Machine-learning estimates for materials that may not exist (not simulated directly)

film of ThN(100) on BaTe3(001) by ML-r2SCAN+rVV10 (remark: this method failed a lab check) -> interfacial work of separation 1.9 J m-2
film of YScO3(001) on NdCd(100), lattice match 2 by ML-r2SCAN+rVV10 (remark: this method failed a lab check) -> interfacial work of separation 2.0 J m-2
film of TiAl(101) on AgGaTe2(101) by ML-r2SCAN+rVV10 (remark: this method failed a lab check) -> interfacial work of separation 1.6 J m-2
P-3m1 Ba3MgNb2O9(0001) on Pca21 ZrO2(210) by ML-r2SCAN+rVV10 (remark: this method failed a lab check) -> interfacial work of separation 1.8 J m-2
film of Rb2Se3(010) on AgAlSe2(103) by ML-r2SCAN+rVV10 (remark: this method failed a lab check) -> interfacial work of separation 0.6 J m-2
film of TiPtSn(110) on BaZnF4(110) by ML-r2SCAN+rVV10 (remark: this method failed a lab check) -> interfacial work of separation 1.3 J m-2
film of Mo2GaC(0001) on Ca2SnO4(010) by ML-r2SCAN+rVV10 (remark: this method failed a lab check) -> interfacial work of separation 3.0 J m-2
I-43d Sc4C3(110) on P21/c Ba2TiO4(10-1) by ML-r2SCAN+rVV10 (remark: this method failed a lab check) -> interfacial work of separation 1.8 J m-2
film of BaMg2Sb2(0001) on ScN(100), lattice match 2 by ML-r2SCAN+rVV10 (remark: this method failed a lab check) -> interfacial work of separation 0.8 J m-2
film of ZnSe(100) on Y3Al5O12(100) by ML-r2SCAN+rVV10 (remark: this method failed a lab check) -> interfacial work of separation 1.2 J m-2
film of cubic NbN(100) on cubic ZnS(110), lattice match 2 by ML-r2SCAN+rVV10 (remark: this method failed a lab check) -> interfacial work of separation 0.9 J m-2
film of ScAlO3(001) on TiN(100) by ML-r2SCAN+rVV10 (remark: this method failed a lab check) -> interfacial work of separation 1.8 J m-2
film of cubic C(111) on TiNiSn(110) by ML-r2SCAN+rVV10 (remark: this method failed a lab check) -> interfacial work of separation 5.0 J m-2
Fm-3m Na2Te(110) on Fm-3m HfO2(110) by ML-r2SCAN+rVV10 (remark: this method failed a lab check) -> interfacial work of separation 0.8 J m-2
film of HfGeTe4(010) on KrF2(112) by ML-r2SCAN+rVV10 (remark: this method failed a lab check) -> interfacial work of separation 0.7 J m-2
P4/mmm FePt(001) on Fd-3m Si(111) by ML-r2SCAN+rVV10 (remark: this method failed a lab check) -> interfacial work of separation 3.9 J m-2
film of Lu2WO6(101) on BaNbO3(100), lattice match 3 by ML-r2SCAN+rVV10 (remark: this method failed a lab check) -> interfacial work of separation 2.2 J m-2
film of Si2N2O(010) on HfTe2(0001), lattice match 2 by ML-r2SCAN+rVV10 (remark: this method failed a lab check) -> interfacial work of separation 0.3 J m-2
film of V2AlC(0001) on MgSiAs2(110) by ML-r2SCAN+rVV10 (remark: this method failed a lab check) -> interfacial work of separation 3.2 J m-2
film of BaF2(110) on Ge(100) by ML-r2SCAN+rVV10 (remark: this method failed a lab check) -> interfacial work of separation 0.5 J m-2
film of ZrOS(110) on LiOH(001) by ML-r2SCAN+rVV10 (remark: this method failed a lab check) -> interfacial work of separation 0.6 J m-2
I4/mmm Mn2Au(103) on R-3m Bi2Te3(0001), fit 2 by ML-r2SCAN+rVV10 (remark: this method failed a lab check) -> interfacial work of separation 1.0 J m-2
Cmcm LaRh(010) on Pm-3m ScAl3(100) by ML-r2SCAN+rVV10 (remark: this method failed a lab check) -> interfacial work of separation 2.1 J m-2
film of CdF2(111) on AgCd2GaS4(010) by ML-r2SCAN+rVV10 (remark: this method failed a lab check) -> interfacial work of separation 0.6 J m-2